# Estimates from a network trained on simulations (not calculations)

crystal  functional  remark  valence band discontinuity ΔE_v (positive if higher in the first layer) [eV]
Sn0.09375Ge0.90625/Ge0.4375Si0.5625 interface (substrate: ZnS0.375Te0.625(110))  ML-HSE06 + SOC  this method failed a lab check  0.35